A fitted model's guesses for real and hypothetical materials (not simulated directly):

| Compound | Functional | Remark | Density [g/cm³] |
|---|---|---|---|
| La2O3–CaO glass (53.8 mol% La2O3, 46.2 mol% CaO) | ML-r²SCAN+rVV10 | a learned potential made the glass | 5.4 |
| amorphous Sb10As15Se75 | ML-r²SCAN+rVV10 | a learned potential made the glass | 4.6 |